Crystal & Space group & System & Theory & Remark & Result \\
\hline
SmEr9Am2Pd2Sn7Ge2SiO42 & C2/m & temperature: 300 & ML-r²SCAN & - & κ$_{L}$ (avg., isotopically pure, 300 K, r2SCAN-BTE) 3.5 W/mK \\
melt-quenched amorphous Ti$_{0.8}$Sr$_{0.15}$Si$_{0.05}$O$_{1.85}$ & - & - & ML-r2SCAN+rVV10 & a learned potential made the glass & energy of formation ΔE$_{f}$ -3.33 eV per atom \\
Ag$_{4}$SrO$_{8}$ & C2/m & - & ML-r²SCAN & - & electron effective mass m* 2.01 m₀ \\
SrCa2SnTe4 & Cm & (31-1) surface & ML-r²SCAN & - & ionization energy 4.46 eV \\
ZnO/In0.1875Al0.375Ga0.4375N on Al0.9375Ga0.0625N(10−10) & - & - & ML-HSE06 with spin–orbit coupling & this method failed a lab check & conduction-band offset (In$_{0.1875}$Al$_{0.375}$Ga$_{0.4375}$N minus ZnO) 0.26 eV \\
Rb8Pt3Au2Se6 & Immm & - & ML-HSE06 & - & estimated bandgap energy 1.77 eV \\
Ti$_{2}$MgS$_{4}$ & Fd-3m & - & ML-r²SCAN & - & G-modulus 26.0 GPa \\
Si(110) covered by FeGe & - & - & ML-r2SCAN with HSE06 band edges & this method failed a lab check & n-type Schottky barrier height 0.45 eV \\
AgNbO$_{7}$Se$_{2}$ & Cmcm & neutral oxygen vacancy, oxygen-rich environment & ML-r2SCAN+rVV10 & - & defect formation enthalpy ΔH$_{f}$ 2.36 eV \\
VAgO$_{3}$ & Cm & cobalt dopant on a vanadium site & ML-HSE06 & further charges may be stable & (-1/0) acceptor level above the valence band 0.75 eV \\
melt-quenched amorphous Si$_{0.45}$Mg$_{0.34}$Al$_{0.21}$O$_{1.555}$ & - & - & ML-r²SCAN & a learned potential made the glass & per-atom formation energy -2.97 eV per atom \\
Ba$_{2}$RuC$_{18}$H$_{18}$Cl$_{6}$ & P1 & - & ML-r2SCAN+rVV10 & - & ΔE$_{f}$ -0.51 eV per atom \\
YScGaTe & Cmcm & - & ML-r²SCAN & - & bulk modulus B 70 GPa \\
TlKF$_{4}$ & P-42$_{1}$c & - & ML-r²SCAN & - & valence-band hole effective mass 8.3 m₀ \\
Cd in Co at 550 K & - & - & ML-r²SCAN & - & free energy of solute segregation to grain boundaries -0.68 eV \\
In0.625Al0.375As0.5P0.5/ZnS0.625Te0.375 on AlAs0.6875Sb0.3125(001) & - & - & ML-HSE06 with spin–orbit coupling & this method failed a lab check & valence-band offset (In$_{0.625}$Al$_{0.375}$As$_{0.5}$P$_{0.5}$ minus ZnS$_{0.625}$Te$_{0.375}$) 0.02 eV \\
FrRbH2Cl4 & I422 & - & ML-r2SCAN and r2SCAN+rVV10 & - & ion-clamped dielectric constant 2.47 \\
P-4m2 Si$_{3}$Ge(210) [diamond structure (310)]/Cmcm Sr$_{2}$Ta$_{2}$O$_{7}$(010) & - & - & ML-r2SCAN+rVV10 with HSE06 band edges & - & valence-band offset (Si$_{3}$Ge minus Sr$_{2}$Ta$_{2}$O$_{7}$) 3.83 eV \\
Th & Im-3m & Ba in dilute solid solution & ML-r²SCAN & - & solution enthalpy referenced to the pure solute element 1.43 eV \\
Mg$_{2}$BaTeSe$_{2}$ & C2/m & potassium dopant on a barium site, in the growth limit that most favours this defect & ML-r2SCAN+rVV10 with HSE06 band edges & further charges may be stable & defect formation energy at mid-gap -0.26 eV \\
F-43m BAs(111)B/Cmcm DyCl$_{3}$(010) junction & - & - & ML-r2SCAN+rVV10 & this method failed a lab check & work of interfacial separation 0.18 J/m2 \\
Ti$_{2}$Zr$_{2}$Y$_{3}$Si$_{2}$Sb$_{3}$ & P4/mmm & - & ML-r2SCAN, quasi-harmonic to first order & - & α$_{V}$/3 at 300 K (r2SCAN) 9.4 ppm/K \\
GaRhCoW & F-43m & - & ML-r²SCAN & - & free-carrier plasma frequency 2.84 eV \\
melt-quenched amorphous Ag$_{51}$S$_{49}$ & - & - & ML-r²SCAN & a learned potential made the glass & static dielectric constant 18.1 \\